Calculated results with some random noise added

monoclinic HfO2, complex of the S-on-O substitution and Cu at an interstitial site at nearest-neighbour separation by approximate HSE06 (remark: S_O–Cu_i(+6) may not be converged; a level of S_O–Cu_i may be missing) => position of the +6/+4 level above the VBM 1.47 eV
h-BN [P63/mmc], Be on B's site next to a vacancy of N by approximate HSE06 => location of ε(0/-1) above the valence band edge 3.93 eV
zinc-blende GaAs, magnesium replacing a gallium atom next to oxygen at an arsenic site by approximate HSE06 => ε(-1/-2) − E_V 1.45 eV
4H-SiC, C on Si's site next to interstitial C by approximate HSE06 => binding energy of the pair in charge state +1 3.82 eV
ZnS, interstitial Hf atoms [+4], zinc-blende by approximate r2SCAN (remark: In r2SCAN a form with the displaced host atom further from the guest, or the host further rearranged, lies up to 0.3 eV below the lowest compact form) => rate-limiting migration barrier (in all three dimensions) 1.08 eV
diamond cubic Si, complex of Ge in place of one Si atom and interstitial C by approximate HSE06 => CBM-referenced depth of ε(+1/0) 0.87 eV
InGaAs2 [P-4m2], S_As + V_As complex in charge state +2, ordered zinc-blende by approximate r2SCAN (remark: The search reached its limit of time before it had tried every likely hop, so a lower path is likelier than usual; The guest and the vacancy have formal charges of one sign, so they may repel, and be kept together only by the definition) => energy barrier for diffusion (excluding formation) (along [0 1 0]) 2.29 eV
theta-Al2O3 [C2/m], Ga on Al's site next to interstitial H by approximate HSE06 => binding energy associated with Ga_Al(0) + H_i(+1) → Ga_Al–H_i(+1) -0.09 eV